Estimated by a model fitted to DFT

Q: What does surrogate r2SCAN+rVV10 give for P42/mnm SnO2(100) on R-3m CuInO2(01-12)?
A: The work of separation (WoS) is 1.54 J m-2.

Task: estimate the surrogate r2SCAN+rVV10 result for a Zr₂Ni(211)/V(100) junction.
Answer: work of separation (WoS) 4.24 J m-2